Estimated by a model fitted to DFT

Task: estimate the surrogate r2SCAN+rVV10 result for Pt2B(0001) [P6_3/mmc] on top of Co2MnSi(211) [Fm-3m].
Answer: work of separation 3.77 J/m²

Q: What does surrogate r2SCAN+rVV10 give for TiGe2(001) [Fddd] on top of Sn(100) [I4_1/amd]?
A: The work of separation is 1.4 J/m².